formula & symmetry & theory & remark & estimated energy band gap [eV] \\
\hline
Ta$_2$La$_2$Sr$_4$SeO$_{11}$ & R$\bar{3}$ & ML-HSE06+D3 & - & 4.0 \\
Al$_3$Ga$_2$Ba$_3$ & Cmcm & ML-HSE06 & - & 0.0 \\
AuSnAg$_{10}$CuCdSe$_6$ & Cmm2 & ML-HSE06+D3 & - & 0.4 \\
CoNiAgO$_4$ & P2/c & ML-HSE06 & - & 1.7 \\
Zr$_4$CS$_5$ & C2/m & ML-HSE06 & - & 0.0 \\
NaCs$_2$BrF$_8$ & Immm & ML-HSE06 & - & 4.9 \\
PtRhO4 & P2/m & ML-HSE06 & - & 0.0 \\
C$_{24}$H$_{20}$O$_{10}$S$_2$ & P$\bar{1}$ & ML-HSE06 & - & 3.8 \\
LuTmSr$_3$O$_6$ & P$\bar{1}$ & ML-HSE06 & 4f levels left out & 5.2 \\
Sc$_4$HfSiO$_{20}$As$_4$ & I4$_1$/a & ML-DD-r²SCANH with spin-orbit coupling & - & 7.0 \\
C4H3Br2NS & P21/c & ML-HSE06 & - & 3.7 \\
Hf3(PO4)2·H2O & P21/c & ML-HSE06 & - & 4.3 \\